Estimated by a model fitted to DFT

Crystal & Theory & Remark & W$_{sep}$ [J m-2] \\
\hline
P63/mmc PtSb(10-10) on P63/mmc SrIn2P2(0001) & ML-predicted r2SCAN+rVV10 & this method failed a lab check: work of separation & 1.5 \\
P63/mmc Zr(0001) on P-3m1 Nd2O3(0001) & ML-predicted r2SCAN+rVV10 & this method failed a lab check: work of separation & 1.9 \\